- Ca2GdReO4(AsO4)2 (No. 141), (110) surface plane: ML-DFT-r2SCAN surface energy γ 0.69 J/m2
- Ti3HgRu4O14 (No. 166), (02-21) surface plane: ML-DFT-r2SCAN surface energy γ 1.29 J/m2